Surrogate-model predictions

Task: estimate the ML-HSE06 result for interstitial Cl next to interstitial O in Si2N2O (Cmc21) (remark: shallow levels aren't counted).
Answer: transition level below conduction band (0/-1) 4.45 eV

Q: What does ML-HSE06 give for In on Hf's site next to Y on Hf's site in monoclinic HfO2 (P21/c) (remark: shallow levels aren't counted)?
A: The transition level below conduction band (+1/0) is 5.41 eV.

Task: estimate the ML-predicted HSE06 result for I on O's site next to a vacancy of Si in HfSiO4 (I41/amd) (remark: shallow levels aren't counted).
Answer: transition level below conduction band (+1/0) 4.98 eV

Q: What does surrogate HSE06 give for F on N's site next to Zr on B's site in h-BN (P63/mmc) (remark: shallow levels aren't counted)?
A: The transition level below conduction band (-1/-2) is 0.12 eV.

Q: What does ML-estimated HSE06 give for Mg on Al's site next to W on La's site in rhombohedral LaAlO3 (R-3c) (remark: shallow levels aren't counted)?
A: The transition level below conduction band (+1/0) is 2.12 eV.

Task: estimate the surrogate HSE06 result for a C self-interstitial complexed with the Cu interstitial (C_{i}–Cu_{i}) in 4H-SiC (#186) (remark: shallow levels aren't counted).
Answer: transition level below conduction band (+3/+2) 2.86 eV

Task: estimate the ML-estimated HSE06 result for the Be interstitial complexed with a Ga self-interstitial (Be_{i}–Ga_{i}) in wurtzite GaN (#186) (remark: shallow levels aren't counted).
Answer: transition level below conduction band (+3/+2) 0.69 eV

Q: What does estimated HSE06 give for Se on O's site next to Te on O's site in bixbyite In2O3 (Ia-3) (remark: shallow levels aren't counted)?
A: The transition level below conduction band (+2/0) is 1.04 eV.

Q: What does ML-estimated HSE06 give for Al incorporated on the Ga sublattice complexed with Ni incorporated on the Ga sublattice (Al_{Ga}–Ni_{Ga}) in β-Ga2O3 (remark: shallow levels aren't counted)?
A: The transition level below conduction band (0/-1) is 2.65 eV.

Q: What does ML-predicted HSE06 give for the Mn interstitial complexed with the Na interstitial (Mn_{i}–Na_{i}) in beta-Si3N4 (#176) (remark: shallow levels aren't counted)?
A: The transition level below conduction band (+1/0) is 1.75 eV.

Q: What does ML-HSE06 give for F incorporated on the O sublattice complexed with the Cu interstitial (F_{O}–Cu_{i}) in α-quartz SiO2 (remark: shallow levels aren't counted)?
A: The transition level below conduction band (+3/+2) is 7.17 eV.

Task: estimate the ML-HSE06 result for Ga incorporated on the Ge sublattice complexed with the Na interstitial (Ga_{Ge}–Na_{i}) in α-quartz GeO2 (remark: shallow levels aren't counted).
Answer: transition level below conduction band (+1/0) 4.81 eV

Task: estimate the ML-estimated HSE06 result for B on Al's site next to a vacancy of Al in theta-Al2O3 (C2/m) (remark: shallow levels aren't counted).
Answer: transition level below conduction band (+1/0) 5.87 eV